Values estimated by a neural network for materials that may not exist:

MnZn2F6 (R3, #146)
functional: ML-r2SCAN+U and HSE06
largest harvesting figure: 0.91 GPa

CrCu4Si2S7 (C2, #5)
functional: ML-r2SCAN
highest phonon frequency: 548 cm-1

Zn8Pt (C2/m, #12)
functional: ML-r2SCAN
colour CIELAB (L*): 86.6

OsRhBiO6 (P-31c, #163)
functional: ML-r2SCAN
resistivity times mean free path: 58.7 ×10⁻¹⁶ Ω m²